Machine-learning estimates, not calculations

| Formula | Symmetry | Case | Method | Remark | Result |
|---|---|---|---|---|---|
| cubic boron arsenide | - | complex formed by a Na dopant on a B site and a Na dopant on a B site | ML-HSE06 | - | binding energy E_b (isolated defects minus complex) for E_F at the CBM -0.9 eV |
| α-quartz silica | - | complex formed by a Hf dopant on a Si site and the Fe interstitial | surrogate HSE06 | - | binding energy E_b (isolated defects minus complex) for E_F at the VBM 0.35 eV |
| Al2O3 (aluminum oxide) | No. 167 | diffusion of the Na_Al-V_Al complex, corundum, 5- charge state | ML-estimated r²SCAN | - | migration barrier 2.46 eV |
| wurtzite GaN | P63mc | vacancy of Ga next to interstitial C | ML-estimated HSE06 | shallow levels aren't counted | (+/2+) CTL above the VBM 0.38 eV |
| beta-gallium(III) oxide | - | complex formed by a Mo dopant on a Ga site and the K interstitial | surrogate HSE06 | shallow levels aren't counted | (2+/3+) CTL above the VBM 1.69 eV |
| cubic gallium arsenide | - | complex formed by a Ba dopant on a Ga site and a S dopant on an As site | ML-estimated HSE06 | - | binding energy E_b (isolated defects minus complex) for Ba_Ga[-] + S_As[+] ⇌ (Ba_Ga–S_As)[0] 0.93 eV |
| baddeleyite-type hafnia | - | complex formed by the Cu interstitial and the Li interstitial | surrogate HSE06 | shallow levels aren't counted | (2+/3+) CTL below the CBM 3.58 eV |
| silicon-I | - | complex formed by a substitutional Pd impurity and a substitutional Sn impurity | ML-estimated HSE06 | shallow levels aren't counted | (+/2+) CTL above the VBM 0.05 eV |